# A fitted model's guesses for real and hypothetical materials (not first-principles results)

compound  space group  theory  imaginary part of the dielectric constant due to interband transitions at 5 eV
Zr₆In₅Si  Immm  ML-r2SCAN  11.8
Nb5Si2P  I4/mcm  ML-r2SCAN  11.5
Y4AsO3  C2/m  ML-r2SCAN  2.80
AsAg₃Zn₈  P3m1  ML-r2SCAN  3.91
ZnSn2BP4  I-42m  ML-r2SCAN  12.6
Al2InGe3Au15  P-3m1  ML-r2SCAN  5.11
Ca₂Cu₄AgGa₃  P4̄m2  ML-r2SCAN  5.33
Y₆Zn₂₃Rh  Fm3̄m  ML-r2SCAN  6.75
Pd₃NiZn  Fmmm  ML-r2SCAN  5.52
La₂AlAu  R3  ML-r²SCAN+rVV10  6.92
Cs₁₂La₃YTi₆Ni₂  P2/m  ML-r²SCAN+rVV10  1.86
YSi3  Pm-3m  ML-r2SCAN  7.59